Estimates, from a fitted model

Columns: ML-estimated energy gap [electron-volts]; ML-estimated room-temperature thermal conductivity [W/(m K)]; ML-estimated microhardness [gigapascals]; ML-estimated formation enthalpy [eV/atom]; ML-estimated mean atomic volume [Å³]
K<sub>0.15</sub>Rb<sub>2.85</sub>NaBe<sub>2</sub>F<sub>8</sub>, 10.0 1.3 1.53 -3.34 15.42
Zn0.82Cd0.18Te, 2.1 3.4 1.16 -0.57 29.1
In<sub>0.02</sub>Ga<sub>0.98</sub>N, 3.2 69 15.6 -0.71 11.58
Bi0.95Sb0.05SCl, 1.9 0.8 0.85 -0.70 25.6
RbAg2SbS3, 2.1 0.30 1.06 -0.52 25.8
Sn<sub>0.02</sub>Ca<sub>0.98</sub>Se, 4.0 6.9 2.04 -2.27 26.1
Gd4TiSi2O9Cl6, 3.6 1.9 4.58 -3.17 17.05
Na<sub>2</sub>CdSi<sub>2</sub>S<sub>6</sub>, 3.3 1.2 1.98 -1.04 23.1